Na4GePtO6 (No. 5); ML-r2SCAN+U; vibrational free energy at 50 K 64.2 meV/atom
Ga2RuCa6 (No. 189); ML-DFT-r2SCAN; average volume per atom 28.1 Å3/atom
Sr5Sn2Te2 (Cmce); ML-r2SCAN+rVV10; mass density 4.90 g/cm³
Co4MnMg3 (No. 166); ML-DFT-r2SCAN; smallest intraband plasma frequency 2.69 eV
AuNi2Ti3 (No. 123); ML-DFT-r2SCAN; DFT+SOC formation energy -0.37 eV/atom
Cr2Ni5Ir (Amm2); ML-DFT-r2SCAN; net magnetization 0.412 T
AlV2GeC (No. 21); ML-DFT-r2SCAN; lowest plasmon frequency 19.7 eV
Hf2CN4 (No. 164); ML-DFT-r2SCAN; c-axis hole mass mh,c 0.57 m0
Ir3Ga7GdSr (No. 42); ML-DFT-r2SCAN; interband contribution to ε2 at 0.75 eV 43.9
HgTeS (No. 156); ML-r2SCAN+rVV10; Young modulus 29.9 GPa
Ba2Cu(AsO4)2 (C2/m), at 300 K; ML-DFT-r2SCAN; median velocity of the phonons responsible for heat conduction 2.20 km s⁻¹
Gd2Ni12P7 (P-6); ML-DFT-r2SCAN; slope of ln(magnetic moment) vs. ln(volume) 0.09
NiBa2N2 (No. 139), at T = 300 K; ML-DFT-r2SCAN; four-phonon percentage of the total scattering rate of heat-carrying phonons 13.0
Ca2BN2F (No. 62), at T = 300 K; ML-DFT-r2SCAN; four-phonon percentage of the total scattering rate of heat-carrying phonons 13.4
PdSnP (No. 198); ML-DFT-r2SCAN; unscreened Drude plasma energy 3.11 eV
BiNa3Cl6 (No. 84); ML-r2SCAN+SOC; VB spin splitting 0.00 meV
GeCo2Zn3 (No. 123); ML-DFT-r2SCAN; C11 178 GPa
Pt3Mg5 (No. 12); ML-DFT-r2SCAN; interband contribution to ε2 at 0.5 eV 84
In0.9375Ga0.0625As/In0.4375Al0.5625As0.875Sb0.125 on GaSb(001); ML-HSE06+SOC; estimated bandgap of In0.4375Al0.5625As0.875Sb0.125 0.93 eV
ordered K1.5Cs0.5ZnH4 (No. 164); ML-DFT-r2SCAN; c-axis hole mass mh,c 1.67 m0
Sr4N2HI (No. 166); ML-DFT-r2SCAN; r2SCAN band gap before spin-orbit correction 2.29 eV
RbLuMnO3 (Cmcm); ML-r2SCAN+U; electron effective mass along c 0.43 m0
Rb5Fr2O2Br3 (No. 139); ML-DFT-r2SCAN; r2SCAN band gap before spin-orbit correction 1.04 eV
Bi2Te2S (No. 166); ML-r2SCAN+rVV10 and r2SCAN; effective mass of the hole polaron 0.223 m0